| Crystal | Symmetry | System | Theory | Remark | Result |
|---|---|---|---|---|---|
| As<sub>3</sub>Ca<sub>3</sub>NbO | #62 | - | ML-r²SCAN | - | bulk modulus 51.1 GPa |
| HoRh<sub>6</sub>Si<sub>3</sub>Sn | #187 | - | ML-r²SCAN | - | shear modulus 85 GPa |
| SiVZr | #189 | - | ML-r²SCAN | - | phonon-limited resistivity at 300 K 74 μΩ cm |
| K2Rb2OI2 | I4/mmm | - | ML-r2SCAN+rVV10 | - | hole mass 1.89 m_e |
| CdSc<sub>4</sub>Zn<sub>3</sub> | #123 | neutral Sc monovacancy (V<sub>Sc</sub>), μ_Sc at the Sc-rich limit | ML-r²SCAN | - | formation energy 2.03 eV |
| a-Mg<sub>0.45</sub>Al<sub>0.32</sub>Hf<sub>0.23</sub>O<sub>x</sub> | - | - | ML-r²SCAN | a learned potential made the glass | static dielectric constant 12.1 |
| FrPt<sub>3</sub>RbS<sub>4</sub> | #147 | - | ML-r2SCAN+rVV10 | - | mean electron effective mass 1.30 m_e |
| a-SiAlYON (28.4 at.% Si, 6.3 at.% Al, 2.6 at.% Y, 47.6 at.% O and 15 at.% N) | - | - | an ML model of a learned potential | - | density 2.75 g/cm³ |
| Hf2TiS6 | C2/m | P on S's site, in the growth that favours it most | ML-r2SCAN+rVV10 with HSE06 band edges | further charges may be stable | formation energy with Fermi level in mid gap 1.53 eV |
| amorphous Sb59Zn27W7Al7 oxide | - | - | ML-r2SCAN+rVV10 | a learned potential made the glass | Young's modulus 91 GPa |
| AgF<sub>5</sub>Po | #9 | - | ML-r²SCAN | - | electronic permittivity 2.96 |
| GeMg<sub>5</sub>Rh<sub>6</sub> | #38 | - | ML-r²SCAN | - | plasma frequency 5.25 eV |
| ZrMo<sub>2</sub>(100) (Fd-3m) on a LaTaO<sub>4</sub>(001) (P2<sub>1</sub>/c) substrate | - | - | ML-r2SCAN+rVV10 | this method failed a lab check | work of separation 2.34 J/m² |
| AuKPaTe<sub>3</sub> | #63 | - | ML-r2SCAN+rVV10 | - | mean electron effective mass 7.2 m_e |
| Na2TcCu | P4/mmm | - | ML-r²SCAN | - | formation energy 0.26 eV/atom |
| AgGe<sub>2</sub>Pd<sub>7</sub>(103) surface | #139 | - | ML-r²SCAN | - | work function 4.67 eV |